Surrogate-model predictions

Compound; Case; Method; Long-range migration barrier [eV]
Al2O3; interstitially diffusing Ru, q = 0, corundum; ML-estimated r2SCAN; 2.15